Surrogate-model predictions

Task: estimate the ML-predicted r2SCAN result for B migration by the interstitial mechanism in Cu2O (space group Pn-3m) (cuprite, charge +3).
Answer: energy barrier for diffusion (excluding formation) 1 eV

Task: estimate the ML-estimated r2SCAN result for Mg on the C site paired with a C vacancy with charge +2 in SiC (space group F-43m) (3C).
Answer: kinetic barrier to long-range diffusion 5.55 eV